# Machine-learning estimates for materials that may not exist (not first-principles results)

VPt on Ge(111); ML-r2SCAN with HSE06 band edges (remark: this method failed a lab check); hole barrier -0.01 eV
Al₂CrMn (No. 123); ML-r2SCAN meta-GGA; plasmonic quality −ε1/ε2 at 633 nm 0.03
Au₂AgEr (No. 59); ML-r2SCAN meta-GGA; states at Fermi level 0.367 per eV per atom
TaAgF₅ (No. 15); ML-r2SCAN+U and HSE06; total infrared intensity 2379 km/mol